Surrogate-model predictions

We ran surrogate HSE06 on Hf interstitial migration in ordered In$_{0.5}$Ga$_{0.5}$As [#115] (ordered zinc-blende, q=0) and found that its migration barrier is 1.24 eV. We ran ML-estimated r²SCAN on vanadium interstitial migration in AlN [#186] (wurtzite, q=+3) and found that its migration barrier is 2.1 eV. We ran estimated HSE06 on the La–Sc complex ($\mathrm{La_{B}}$–$\mathrm{Sc_{B}}$) in hexagonal BN and found that its binding energy (positive = bound) for Fermi level at the conduction band minimum is 0.71 eV. We ran estimated HSE06 on the Ti–Ti complex ($\mathrm{Ti_{Mo}}$–$\mathrm{Ti_{Mo}}$) in 2H-MoS$_2$ [#194] (remark: shallow levels aren't counted) and found that its (−/2−) CTL above the VBM is 0.51 eV. We ran ML-estimated HSE06 on the Si–Ti complex ($\mathrm{Si_{In}}$–$\mathrm{Ti_{In}}$) in zinc blende InP [#216] and found that its binding energy (positive = bound) for ($\mathrm{Si_{In}}$–$\mathrm{Ti_{In}}$)$^{2+}$ formed from $\mathrm{Si_{In}}^{+}$ + $\mathrm{Ti_{In}}^{+}$ is -0.29 eV. When the Be–Co complex ($\mathrm{Be_{i}}$–$\mathrm{Co_{i}}$) in Si-I is calculated with ML-HSE06 (remark: shallow levels aren't counted), the (+/0) CTL above the VBM is 1.1 eV. We ran ML-estimated HSE06 on the Na–O complex ($\mathrm{Na_{i}}$–$\mathrm{O_{i}}$) in m-ZrO$_2$ (remark: shallow levels aren't counted) and found that its (2+/+) CTL above the VBM is 0.72 eV. We ran ML-estimated HSE06 on Sr on Zn's site next to Ti on Ga's site in InGaZnO4 [P2/m] (an ordered alloy) and found that its binding energy (positive = bound) for neutral pair from neutral constituents is 0.11 eV. We ran estimated HSE06 on interstitial Cl next to interstitial Li in C [Fd-3m] and found that its binding energy (positive = bound) for ($\mathrm{Cl_{i}}$–$\mathrm{Li_{i}}$)$^{0}$ formed from $\mathrm{Cl_{i}}^{-}$ + $\mathrm{Li_{i}}^{+}$ is 2.99 eV. When Nb-vacancy-assisted migration of Nb-site S in Nb [#229] (bcc) is calculated with estimated r²SCAN, the migration barrier is 1.1 eV. We ran ML-predicted HSE06 on the Ba–Mo complex ($\mathrm{Ba_{Al}}$–$\mathrm{Mo_{La}}$) in rhombohedral perovskite LaAlO$_3$ and found that its binding energy (positive = bound) for Fermi level at the conduction band minimum is 0.37 eV. When vanadium (V, which isn't a vacancy) on Si's site next to interstitial Mn in 4H-SiC [P63mc] is calculated with ML-estimated HSE06, the binding energy (positive = bound) for neutral pair from neutral constituents is 1.76 eV.